arsenene monolayer contacted by 1T-TaSe<sub>2</sub>; ML-r²SCAN+rVV10; unrelaxed work of adhesion 0.28 J/m²
InIrO<sub>4</sub> (P2/c); ML-DFT (r2SCAN); conduction-band effective mass 3.3 m_e
Sc<sub>2</sub>MgCo<sub>2</sub> (Immm); ML-DFT (r2SCAN); ω<sub>p</sub> 2.47 eV
AlTe<sub>6</sub>MoOsW<sub>2</sub> (C2/c), temperature: 300 K; ML-DFT (r2SCAN); lattice thermal conductivity κ<sub>l</sub> in the absence of isotopic disorder 7.3 W m⁻¹ K⁻¹
bismuth oxychloride monolayer contacted by Ti<sub>3</sub>C<sub>2</sub>Cl<sub>2</sub>; ML-r²SCAN+rVV10 with HSE06 band edges (remark: this method failed a lab check); Schottky barrier height for electrons -0.02 eV
h-BN monolayer contacted by titanium (11-20); ML-r²SCAN+rVV10 with HSE06 band edges (remark: this method failed a lab check); Schottky barrier height for electrons 1.56 eV
Pb(001) on ZnO(11−20) (wurtzite structure); ML-r²SCAN+rVV10 (remark: this method failed a lab check); work of separation (WoS) 0.66 J/m²
(10-11)-oriented Ag<sub>3</sub>Te<sub>8</sub> surface (R-3); ML-RPBE; H adsorption energy (RPBE) 0.25 eV
film of cubic potassium hexachloropalladate(IV) (100) on hafnium oxide (001) (Pbca); ML-r²SCAN+rVV10 with HSE06 band edges; ΔE<sub>v</sub> (K<sub>2</sub>PdCl<sub>6</sub> relative to HfO<sub>2</sub>) 0.49 eV
GeMg3Sb8Te12 (P1); ML-HSEsol; E<sub>form</sub> -0.29 eV per atom
bcc chromium metal, Ga as a dilute alloying solute; ML-DFT (r2SCAN); impurity solution energy relative to its pure element -0.15 eV
Cr2Be7ZnAl2 (P-3m1), (11-20) surface; ML-DFT (r2SCAN); surface formation energy 1.97 J/m²
Al<sub>3</sub>GaSb<sub>3</sub>As (P1); ML-G0W0 with spin-orbit coupling; predicted E<sub>gap</sub> 1.54 eV
indium phosphide/GaAs<sub>0.875</sub>P<sub>0.125</sub> heterojunction, coherently strained to (001)-oriented GaAs; ML-HSE06 + spin-orbit coupling (remark: this method failed a lab check); ΔE<sub>v</sub> (InP relative to GaAs<sub>0.875</sub>P<sub>0.125</sub>) -0.24 eV
a-Si<sub>0.57</sub>B<sub>0.31</sub>Al<sub>0.12</sub>O<sub>1.43</sub>N<sub>0.23</sub>; ML-r²SCAN with HSE06's shift (remark: a learned potential made the glass; this method failed a lab check); predicted optical gap E<sub>opt</sub> from Tauc extrapolation 6.15 eV
InBe<sub>2</sub>PuF<sub>8</sub> (R-3); ML-r²SCAN+U; effective mass of holes 48 m_e
ScI<sub>3</sub> (scandium triiodide) (R-3), temperature: 300 K; ML-r²SCAN+rVV10; lattice thermal conductivity κ<sub>l</sub> in the absence of isotopic disorder 1.25 W m⁻¹ K⁻¹
Sr<sub>3</sub>Au<sub>2</sub>Al<sub>2</sub> (Immm); ML-DFT (r2SCAN); rigidity modulus 15.8 GPa
Zn0.8125Mg0.1875Se/Hg0.3125Zn0.6875S on Si(001); ML-HSE06 + spin-orbit coupling (remark: this method failed a lab check); ΔE<sub>v</sub> (Zn<sub>0.8125</sub>Mg<sub>0.1875</sub>Se relative to Hg<sub>0.3125</sub>Zn<sub>0.6875</sub>S) 0.30 eV
(10-14)-oriented Bi<sub>2</sub>Ge<sub>3</sub>Se<sub>6</sub> surface (R-3m); ML-r²SCAN+rVV10; ionization energy 4.82 eV
Dy2Al2Ag2Se3S4 (C2); ML-hybrid DFT (HSE06); ε<sub>∞</sub> 6.08
ZrGa<sub>9</sub>Al<sub>2</sub> (P6/mmm); ML-DFT (r2SCAN); E<sub>form</sub> -0.01 eV per atom
BeAlCrO<sub>4</sub> (P4<sub>1</sub>22); ML-r²SCANh; predicted E<sub>gap</sub> 4.88 eV
HfF4 (I-42d), Te on F's site; ML-r²SCAN with HSE06 band edges (remark: further charges may be stable); (+1/0) CTL above the VBM 4.20 eV
CaTiO<sub>3</sub> (calcium titanium oxide) (Pnma); ML-DFT (r2SCAN); conduction-band effective mass 0.86 m_e
KGeAlF<sub>6</sub> (Pnma); ML-r²SCAN and HSE06; low-frequency dielectric constant 9.0
platinum (111) bonded to indium tantalate (−111); ML-r²SCAN+rVV10 with HSE06 band edges; Schottky barrier height for electrons 2.63 eV
Li₂MgSiTe₂Se₂ (C2/m); ML-hybrid DFT (HSE06); E<sub>form</sub> -0.90 eV per atom
film of monoclinic lanthanum niobate (010) on rhombohedral neodymium aluminate (10-14), fit 2; ML-r²SCAN+rVV10 with HSE06 band edges (remark: 4f levels left out); ΔE<sub>v</sub> (LaNbO<sub>4</sub> relative to NdAlO<sub>3</sub>) -0.49 eV
amorphous Si66B34 oxynitride with 26% N; ML-r²SCAN+rVV10 (remark: a learned potential made the glass); gravimetric density 2.25 g/cm3
Tl2ReBr5F (I4mm); ML-r²SCAN+rVV10; effective mass of holes 2.22 m_e
CaCdS2 (Pnma); ML-r²SCAN+rVV10; effective mass of holes 1.04 m_e